Predictions of a model fitted to DFT for materials that may not exist (not calculations)

Mg2(TeO3)F2 (Pnma)
functional: ML-r²SCAN
remark: without LO-TO splitting
top optical phonon: 802 cm-1

Li2SiS3 (#44)
functional: ML-r²SCAN
remark: without LO-TO splitting
top optical phonon: 571 cm-1

AlSn (#194)
functional: ML-r²SCAN
remark: without LO-TO splitting
top optical phonon: 277 cm-1

InGaTiO5 (#62)
functional: ML-r²SCAN
remark: without LO-TO splitting
top optical phonon: 868 cm-1

ordered Ba0.5Sr0.5Te (#6)
functional: ML-r²SCAN+rVV10
remark: without LO-TO splitting
top optical phonon: 131 cm-1

Gd4Bi2O (#59)
functional: ML-r²SCAN+rVV10
remark: without LO-TO splitting
top optical phonon: 347 cm-1

MgInSbTe (R3m)
functional: ML-r²SCAN+rVV10
remark: without LO-TO splitting
top optical phonon: 259 cm-1

Ca3Fe4V6O24 (#2)
functional: ML-r²SCAN+U
remark: without LO-TO splitting
top optical phonon: 967 cm-1

Ag2PdP2O7 (#15)
functional: ML-r²SCAN
remark: without LO-TO splitting
top optical phonon: 1158 cm-1

In2BV3O12 (#176)
functional: ML-r²SCAN
remark: without LO-TO splitting
top optical phonon: 1234 cm-1

Rb2Sn4SCl8 (#87)
functional: ML-HSEsol
remark: without LO-TO splitting
top optical phonon: 306 cm-1

cubic LiZnSb
functional: ML-r²SCAN+rVV10
remark: without LO-TO splitting
top optical phonon: 289 cm-1

ordered Na0.125Li1.875O (#160)
functional: ML-HSE06
remark: without LO-TO splitting
top optical phonon: 736 cm-1

Sr2CaV2O8 (#166)
functional: ML-r²SCAN
remark: without LO-TO splitting
top optical phonon: 907 cm-1

MnOF (#166)
functional: ML-r²SCAN
remark: without LO-TO splitting
top optical phonon: 651 cm-1

Ti16V7SiO40 (P-1)
functional: ML-r²SCAN+U
remark: without LO-TO splitting
top optical phonon: 762 cm-1

NaLa(CO3)2 (#26)
functional: ML-r²SCAN
remark: without LO-TO splitting
top optical phonon: 1554 cm-1

KAg2TaS4 (#40)
functional: ML-r²SCAN
remark: without LO-TO splitting
top optical phonon: 420 cm-1

HgPtTeO6 (#163)
functional: ML-r²SCAN
remark: without LO-TO splitting
top optical phonon: 671 cm-1

SrScSn2 (#63)
functional: ML-r²SCAN
remark: without LO-TO splitting
top optical phonon: 207 cm-1

Ni5Ge4O13 (#5)
functional: ML-r²SCAN+U
remark: without LO-TO splitting
top optical phonon: 780 cm-1

SrAg2Se2 (I4/mmm)
functional: ML-r²SCAN
remark: without LO-TO splitting
top optical phonon: 172 cm-1

Mg3Cd2P5O15 (#2)
functional: ML-r²SCAN+U
remark: without LO-TO splitting
top optical phonon: 1213 cm-1

Tb2HfO5 (Pnma)
functional: ML-r²SCANh
remark: without LO-TO splitting
top optical phonon: 770 cm-1